Bi<sub>S</sub> in InScS<sub>3</sub> (Cmc2<sub>1</sub>, #36) (in the growth environment that most promotes this defect) was studied in ML-r2SCAN+rVV10 with HSE06 band edges (remark: further charges may be stable), where its formation energy with Fermi level in mid gap equals 1.95 eV.
Within ML-r2SCAN with HSE06 band edges, Va<sub>Hf</sub> in HfOSe (P4/nmm, #129) (in the growth environment that most promotes this defect) (remark: further charges may be stable) is found to have a formation energy with Fermi level in mid gap of 2.88 eV.
Interstitial H in Sr3InRhO6 (R-3c) (in the growth that favours it most) was studied in ML-r2SCAN with HSE06 band edges (remark: further charges may be stable), where its formation energy with Fermi level in mid gap equals 1.42 eV.
Va<sub>O</sub> in La<sub>2</sub>Ta<sub>3</sub>O<sub>8</sub>Ni<sub>2</sub> (Pnnm, #58) (in the growth environment that most promotes this defect) was studied in ML-r2SCAN with HSE06 band edges (remark: further charges may be stable), where its formation energy with Fermi level in mid gap equals 1.62 eV.